These calculated values have been blurred a little, so none is exact

Within approximate HSE06, the nearest-neighbour pair of substitutional Si on the C site and the F-on-C substitution in 4H-SiC is found to have a ε(0/-1) − E_V of 2.97 eV.
S on O's site next to a vacancy of Si in α-quartz SiO2 was studied in approximate HSE06, where its binding energy, neutral complex from neutral partners equals 6.56 eV.
Within approximate HSE06, chlorine replacing an oxygen atom paired with magnesium replacing a zirconium atom in monoclinic ZrO2 (remark: the host may rearrange around Cl_O–Mg_Zr(+1)) is found to have a transition level above valence band (+3/+1) of 0.79 eV.
Within approximate HSE06, a nearest-neighbor pair of a C atom occupying a Si site and Au substituting for Si in silicon is found to have a stabilization energy of the pair in Au_Si(+1) + C_Si(0) → Au_Si–C_Si(+1) of 0.57 eV.
Within approximate HSE06, Sn on Hf's site next to a vacancy of Hf in monoclinic HfO2 (remark: the host may rearrange around Sn_Hf–v_Hf(0); the host may rearrange around Sn_Hf–v_Hf(-1); Sn_Hf–v_Hf can rearrange into a lower defect) is found to have a thermodynamic charge transition level (0/-1) from the valence band of 0.78 eV.
Within approximate HSE06, a N interstitial in wurtzite GaN (space group P63mc) is found to have a transition level above valence band (+2/+1) of 1.05 eV.
Diffusing Ru interstitials in the +2 charge state in In2O3 (space group Ia-3) (bixbyite) was studied in approximate r2SCAN (remark: At the highest saddle the closed shell isn't the lowest electronic state; If the spin changes on the way, to 2 unpaired electrons, the barrier in r2SCAN could be as low as 2.16 eV), where its migration barrier (in all three dimensions) equals 2.77 eV.
Migration of interstitial Ru in GeO2 (space group P42/mnm) (rutile, charge +2) was studied in approximate r2SCAN, where its migration barrier (along [1 0 0]) equals 3.13 eV.
Within approximate HSE06, interstitially diffusing Co [+1] in La2O3 (space group P-3m1) (hexagonal, unpaired electrons: 2) is found to have a migration barrier (within the (0 0 1) plane) of 1.51 eV.
Interstitial H next to interstitial H in α-Al2O3 (space group R-3c) was studied in approximate HSE06, where its binding energy when E_F lies at the conduction band's bottom equals -0.28 eV.
Within approximate r2SCAN, the +3 state of Sb in interstitial configuration in CdTe (space group F-43m) (zinc-blende) is found to have a migration enthalpy (in all three dimensions) of 0.23 eV.
A complex of gallium substituting for arsenic and silicon in place of one arsenic atom in zinc-blende GaAs (space group F-43m) was studied in approximate HSE06, where its binding energy (positive if they attract) (Fermi level at the conduction band's bottom) equals -0.7 eV.
La on Hf's site next to Y on Hf's site in HfZrO4 (space group Pc) (an ordered alloy) was studied in approximate HSE06, where its E_B (neutral) equals 0.72 eV.
F on S's site next to O on S's site in 2H-MoS2 was studied in approximate HSE06, where its binding energy (positive if they attract) (F_S(+1) + O_S(0) → F_S–O_S(+1)) equals 0.65 eV.
Within approximate HSE06, Be on B's site next to C on B's site in bulk hexagonal BN is found to have an association energy for Be_B(-1) + C_B(0) → Be_B–C_B(-1) of 0.22 eV.
Within approximate HSE06, interstitial H in the first coordination shell of H at an interstitial site in crystalline InGaZnO4, with Ga and Zn ordered in rows (remark: at or just beyond a band edge in HSE06) is found to have a transition level for +2/0 relative to the VBM of 3.1 eV.
Within approximate HSE06, the Zn vacancy immediately neighbouring a single Li atom replacing Zn in B4 ZnO (remark: Li_Zn–v_Zn(+1) can rearrange into a lower defect) is found to have an energy of the +1/0 transition above the valence band top of -0.03 eV.
Within approximate r2SCAN, He migration by the interstitial mechanism in WSe2 (space group P63/mmc) (bulk 2H, charge 0) is found to have a migration barrier (within the (0 0 1) plane) of 1.1 eV.
Within approximate HSE06, one Be atom in place of a host Ga atom in the first coordination shell of Fe substituting for Ga in monoclinic Ga2O3 is found to have a binding energy of the -2 complex of -0.71 eV.
The Mo_W-N_S complex in 2H-WS2 (space group P63/mmc) was studied in approximate HSE06, where its neutral-state association energy equals 0.09 eV.
A complex of substitutional Ti on the Hf site and interstitial H at nearest-neighbour separation in HfSiO4 (space group I41/amd) was studied in approximate HSE06, where its ε(+1/0) − E_V equals 3.38 eV.
Be on the C sublattice and substitutional Sn on the C site on neighbouring sites in diamond was studied in approximate HSE06, where its energy released by the reaction Be_C(0) + Sn_C(0) → Be_C–Sn_C(0) equals 5.33 eV.
Within approximate HSE06, a complex of N at an O site and a H_i interstitial in anatase TiO2 (remark: N_O–H_i(+6) may not be converged) is found to have a +6/0 ionization level above the VBM of 2.23 eV.
Within approximate r2SCAN, Mn on interstitial sites in the +2 charge state in zinc-blende GaSb (unpaired electrons: 5) is found to have a kinetic barrier to long-range diffusion (in all three dimensions) of 0.7 eV.